{"formula": "sodium orthoniobate (Na3NbO4)", "sg": "P-43n", "xc": "ML-HSE06", "estimated bandgap [eV]": 5.76}
{"formula": "Mg11TaNi3Bi3Sb6", "sg": "C2/c", "xc": "ML-HSE06", "estimated bandgap [eV]": 0.25}
{"formula": "NH4MnPO4·H2O", "sg": "Pmn21", "xc": "ML-HSE06", "estimated bandgap [eV]": 5.05}
{"formula": "UTe4Br5", "sg": "P-1", "xc": "ML-HSE06", "estimated bandgap [eV]": 1.66}
{"formula": "Li2Ni31O32", "sg": "R-3m", "xc": "ML-HSE06", "estimated bandgap [eV]": 4.38}
{"formula": "Ag2ZnSbS4", "sg": "I-4", "xc": "ML-HSE06", "estimated bandgap [eV]": 0.00}
{"formula": "zirconium nitride fluoride (ZrNF)", "sg": "Pmmn", "xc": "ML-HSE06", "estimated bandgap [eV]": 2.98}
{"formula": "Ba4Tl4B6Te7Se12", "sg": "Pc", "xc": "ML-HSE06", "estimated bandgap [eV]": 1.58}
{"formula": "SrCuH3", "sg": "Cmc21", "xc": "ML-HSE06", "estimated bandgap [eV]": 2.35}
{"formula": "Cs2SiBi3B7H2O16", "sg": "C2/c", "xc": "ML-DD-r2SCANH with spin-orbit coupling", "estimated bandgap [eV]": 3.74}
{"formula": "ReSn2", "sg": "Cmce", "xc": "ML-HSE06", "estimated bandgap [eV]": 0.00}
{"formula": "LiScCoSb", "sg": "F-43m", "xc": "ML-QSGW", "estimated bandgap [eV]": 1.37}
{"formula": "CoZr15O31", "sg": "P1", "xc": "ML-HSE06", "estimated bandgap [eV]": 4.31}
{"formula": "Ca5Tc3H16", "sg": "Imm2", "xc": "ML-HSE06", "estimated bandgap [eV]": 0.66}
{"formula": "Co2TiS4", "sg": "P-3m1", "xc": "ML-HSE06", "estimated bandgap [eV]": 0.11}
{"formula": "AgRh(SiO3)2", "sg": "R-3", "xc": "ML-G0W0 with spin-orbit coupling", "estimated bandgap [eV]": 4.16}
{"formula": "Cd2BeTe3", "sg": "C2", "xc": "ML-HSE06", "estimated bandgap [eV]": 2.28}
{"formula": "Bi2Fe3PtO8", "sg": "R-3m", "xc": "ML-HSE06", "estimated bandgap [eV]": 0.88}
{"formula": "TaH4VO2(SO4)·3H2O", "sg": "P21", "xc": "ML-HSE06", "estimated bandgap [eV]": 3.77}
{"formula": "LaCeLuPN5", "sg": "Fmmm", "xc": "ML-HSE06", "estimated bandgap [eV]": 1.67}
{"formula": "LiGe3N4", "sg": "Pca21", "xc": "ML-HSE06", "estimated bandgap [eV]": 3.94}
{"formula": "CaMgS2", "sg": "Pmma", "xc": "an ML model of an optimally tuned hybrid with spin-orbit coupling", "estimated bandgap [eV]": 4.46}
{"formula": "Na3LiTm4Sc12S20", "sg": "R-3m", "xc": "ML-HSE06 with spin-orbit coupling", "remark": "4f levels left out", "estimated bandgap [eV]": 0.00}
{"formula": "Sc5O5(OH)Cl4", "sg": "P21/m", "xc": "ML-G0W0 with spin-orbit coupling", "estimated bandgap [eV]": 6.53}